Machine-learning estimates, not calculations

[estimated HSE06] wurtzite GaN in P63mc, Al on Ga's site next to P on Ga's site: binding energy of the complex for (Al_Ga–P_Ga)^0 from Al_Ga^0 + P_Ga^0 (energy cost of separating the pair) = 0.1 eV
[ML-HSE06] beta-Ga2O3 in C2/m, N atom occupying an O lattice site next to a Sn atom occupying a Ga lattice site: binding energy of the complex for Fermi level at the host's own trapped hole's level (energy cost of separating the pair) = -2.04 eV